Machine-learning estimates, not calculations

{"compound": "α-Al2O3", "system": "In_Al substitutional defect in the first coordination shell of Sn at a site normally held by Al", "method": "ML-estimated HSE06", "binding energy (positive if they attract) (In_Al(0) + Sn_Al(+1) → In_Al–Sn_Al(+1)) [eV]": 0.03}
{"compound": "germanium", "system": "As_Ge substitution next to Te in place of one Ge atom", "method": "surrogate HSE06", "remark": "shallow levels aren't counted", "transition level above valence band (+2/+1) [eV]": 0.21}
{"compound": "4H-SiC", "system": "C_Si-In_C pair", "method": "surrogate HSE06", "remark": "shallow levels aren't counted", "transition level above valence band (0/-1) [eV]": 1.9}
{"compound": "2H-WSe2", "space_group": "P63/mmc", "system": "O_i defect directly beside the In_W substitutional defect", "method": "ML-estimated HSE06", "binding energy (positive if they attract) (between neutral defects) [eV]": 0.29}
{"compound": "HfO2", "space_group": "P21/c", "system": "vanadium migration by the interstitial mechanism, monoclinic, charge +3", "method": "ML-predicted HSE06 hybrid DFT", "migration barrier [eV]": 2.62}
{"compound": "β-gallium sesquioxide", "system": "vanadium diffusing interstitially, net charge +5", "method": "ML-DFT-r2SCAN", "migration barrier [eV]": 1.1}
{"compound": "zinc-blende GaAs", "system": "complex of Ga on the As site and Mo on the Ga site", "method": "surrogate HSE06", "equilibrium binding energy at the valence band's top [eV]": 0.85}
{"compound": "cubic Y2O3", "space_group": "Ia-3", "system": "Si at a site normally held by O immediately neighbouring an extra C atom between lattice sites", "method": "ML-estimated HSE06", "remark": "shallow levels aren't counted", "thermodynamic +4/+2 level above the valence band [eV]": 2}
{"compound": "wurtzite ZnO", "system": "substitutional zirconium on the zinc sublattice beside substitutional sulfur on the oxygen sublattice", "method": "surrogate HSE06", "binding energy (attraction positive) for S_O(0) + Zr_Zn(+2) → S_O–Zr_Zn(+2) [eV]": -0.23}
{"compound": "alpha-quartz SiO2", "space_group": "P3221", "system": "oxygen atom at an interstitial site beside a beryllium atom occupying a silicon site", "method": "ML-HSE06", "charge-conserving binding energy for Be_Si(+1) + O_i(+1) → Be_Si–O_i(+2) [eV]": 2.66}
{"compound": "monoclinic ZrO2", "system": "single Cl interstitial adjacent to N on the O sublattice", "method": "ML-predicted HSE06", "binding energy of the pair in charge state +4 [eV]": 0.86}
{"compound": "β-Si3N4", "system": "C_Si-Cr_i pair", "method": "surrogate HSE06", "remark": "shallow levels aren't counted", "E(+1/0) − E_VBM [eV]": 2.65}
{"compound": "cubic diamond (C)", "system": "N on C's site next to interstitial O", "method": "ML-estimated HSE06", "binding energy (positive if they attract) (N_C(+1) + O_i(0) → N_C–O_i(+1)) [eV]": 1.26}
{"compound": "InGaZnO4", "space_group": "P2/m", "system": "complex of a vanadium interstitial and a Zr atom occupying a Zn lattice site, an ordered alloy", "method": "ML-predicted hybrid DFT (HSE06)", "remark": "shallow levels aren't counted", "(+3/+2) CTL above the VBM [eV]": 2.08}
{"compound": "wurtzite AlN", "system": "one Zn atom in place of a host Al atom adjacent to Zn substituting for Al", "method": "ML-estimated HSE06", "remark": "shallow levels aren't counted", "-1/-2 thermodynamic level (from VBM) [eV]": 1.76}
{"compound": "wurtzite GaN", "space_group": "P63mc", "system": "nearest-neighbor pair of a Ga_i interstitial and a Ga atom at an interstitial site", "method": "estimated HSE06", "remark": "shallow levels aren't counted", "+2/+1 level relative to the VBM [eV]": 2.78}
{"compound": "diamond cubic Si", "system": "interstitial Na paired with a single Si interstitial at nearest-neighbour distance", "method": "ML-estimated HSE06", "binding energy associated with Na_i(+1) + Si_i(+2) → Na_i–Si_i(+3) [eV]": -0.43}
{"compound": "argutite (GeO2)", "system": "interstitial Be atom complexed with an interstitial vanadium atom", "method": "ML-HSE06", "binding energy (> 0 is attractive) for Be_i•• + vanadium_i• -> (Be_i-vanadium_i)••• [eV]": -0.16}
{"compound": "rhombohedral LaAlO3", "system": "complex of Sr substituting for Al and substitutional Ta on the La sublattice", "method": "ML-predicted HSE06", "binding energy (positive if they attract) (between neutral defects) [eV]": 4.46}
{"compound": "bixbyite In2O3", "system": "As on In's site next to La on In's site", "method": "ML-estimated HSE06", "pair binding energy at total charge 0 [eV]": 0.4}
{"compound": "HfZrO4", "space_group": "Pc", "system": "S on O's site next to Sc on Hf's site, an ordered alloy", "method": "ML-HSE06", "binding energy (positive if they attract) (between neutral defects) [eV]": 1.36}
{"compound": "zinc-blende InP", "space_group": "F-43m", "system": "1NN complex of P substituting for In with an extra Ni atom between lattice sites", "method": "estimated HSE06", "remark": "shallow levels aren't counted", "location of ε(+2/+1) above the valence band edge [eV]": 0.8}
{"compound": "cubic BN", "system": "W occupying one B site and Cu on the B sublattice side by side", "method": "ML-HSE06", "remark": "shallow levels aren't counted", "(-1/-2) level measured from the valence band maximum [eV]": 5.47}
{"compound": "fluorite CaF2", "system": "V_F vacancy beside substitutional tellurium on the fluorine sublattice", "method": "ML-estimated HSE06", "binding energy (positive if they attract) (Te_F(+2) + v_F(+1) → Te_F–v_F(+3)) [eV]": 0.36}
{"compound": "hexagonal La2O3", "space_group": "P-3m1", "system": "1NN complex of the Mn_La substitutional defect with one Li atom in an interstitial position", "method": "ML-estimated HSE06", "remark": "shallow levels aren't counted", "ε(+2/+1) referenced to the valence band edge [eV]": 1.49}